Hf<sub>2</sub>Ga<sub>6</sub>Zn in P-6m2, hexagonal by ML-DFT (r2SCAN) => enthalpy of formation -0.25 eV per atom
Mg<sub>3</sub>H<sub>5</sub>F in Cmcm, orthorhombic by ML-DFT (r2SCAN) => enthalpy of formation -0.80 eV per atom
Sn<sub>12</sub>GaLa<sub>4</sub> in Im-3m, cubic by ML-DFT (r2SCAN) => enthalpy of formation -0.47 eV per atom
Au<sub>3</sub>Pt<sub>3</sub>Pd<sub>4</sub>Ni<sub>4</sub>EuSr in P4/mmm, tetragonal by ML-DFT (r2SCAN) => enthalpy of formation -0.30 eV per atom
Al<sub>3</sub>MgY<sub>5</sub> in P6<sub>3</sub>/mcm, hexagonal by ML-DFT (r2SCAN) => enthalpy of formation -0.33 eV per atom
ZnFe<sub>2</sub>Sc<sub>2</sub> in P4/mbm, tetragonal by ML-DFT (r2SCAN) => enthalpy of formation -0.07 eV per atom
W<sub>3</sub>Zn<sub>2</sub>O<sub>8</sub> in P6<sub>3</sub>mc, hexagonal by ML-DFT (r2SCAN) => enthalpy of formation -1.94 eV per atom
Zn<sub>3</sub>VMg<sub>4</sub> in R-3m, rhombohedral by ML-DFT (r2SCAN) => enthalpy of formation -0.02 eV per atom
Tm3S4 in P21/m by ML-DFT (r2SCAN) => enthalpy of formation -2.37 eV per atom
AgSiTe<sub>2</sub> in P-1, triclinic by ML-r2SCAN+rVV10 => enthalpy of formation -0.07 eV per atom
La5Ir3Co2 in I213 by ML-DFT (r2SCAN) => enthalpy of formation -0.50 eV per atom
Zn3Ta2O2N4 in I4/mmm by ML-DFT (r2SCAN) => enthalpy of formation -1.11 eV per atom
VRa<sub>2</sub>Br<sub>6</sub> in P2<sub>1</sub>/c, monoclinic by ML-r2SCAN+U => enthalpy of formation -2.11 eV per atom
MgCu<sub>24</sub>Dy<sub>4</sub>Na<sub>3</sub>O<sub>32</sub> in I23, cubic by ML-r2SCAN+U => enthalpy of formation -1.41 eV per atom
Cs<sub>4</sub>GeSeCl<sub>10</sub> in I-4, tetragonal by ML-r2SCAN+rVV10 => enthalpy of formation -1.62 eV per atom
Al3CrCoNi3B2O12 in P21/c by ML-hybrid DFT (HSE06) => enthalpy of formation -2.30 eV per atom
Ni2Sb3 in R-3c by ML-DFT (r2SCAN) => enthalpy of formation -0.12 eV per atom
Cu<sub>2</sub>Y<sub>7</sub>La in Pmma, orthorhombic by ML-DFT (r2SCAN) => enthalpy of formation -0.05 eV per atom
AlPt<sub>4</sub> in I4/m, tetragonal by ML-DFT (r2SCAN) => enthalpy of formation -0.53 eV per atom
Sr3Al2Ge4O14 in P1 by ML-DFT (r2SCAN) => enthalpy of formation -2.61 eV per atom
SrPO<sub>3</sub> in P2<sub>1</sub>/c, monoclinic by ML-DFT (r2SCAN) => enthalpy of formation -2.84 eV per atom
K23In(CN2)12 in P1 by ML-DFT (r2SCAN) => enthalpy of formation -0.52 eV per atom
FeV<sub>4</sub>GdB<sub>2</sub>P<sub>3</sub> in Cmce, orthorhombic by ML-DFT (r2SCAN) => enthalpy of formation -0.86 eV per atom
Ti8V12Zn5Ge5 in P21/m by ML-DFT (r2SCAN) => enthalpy of formation -0.34 eV per atom
GaAg<sub>2</sub>AuSe<sub>4</sub> in I-4, tetragonal by ML-r2SCAN+rVV10 => enthalpy of formation -0.20 eV per atom
Sn<sub>3</sub>MnTa<sub>4</sub>Y<sub>4</sub>O<sub>24</sub> in C2/c, monoclinic by ML-DFT (r2SCAN) => enthalpy of formation -2.99 eV per atom
In6B in Cm by ML-DFT (r2SCAN) => enthalpy of formation 0.08 eV per atom
Sc<sub>7</sub>PdB<sub>24</sub>O<sub>48</sub> in P1, triclinic by ML-DFT (PBEsol) => enthalpy of formation -2.60 eV per atom
MoSn<sub>2</sub>Sr<sub>12</sub>KO<sub>24</sub> in R-3, rhombohedral by ML-DFT (r2SCAN) => enthalpy of formation -2.49 eV per atom
Ba4Pr3Al7Si4 in P3 by ML-DFT (r2SCAN) => enthalpy of formation -0.49 eV per atom
Ni9BiP2 in P4/mmm by ML-DFT (r2SCAN) => enthalpy of formation -0.19 eV per atom
Mn<sub>6</sub>MgO<sub>12</sub> in Cc, monoclinic by ML-r2SCAN+rVV10 => enthalpy of formation -2.10 eV per atom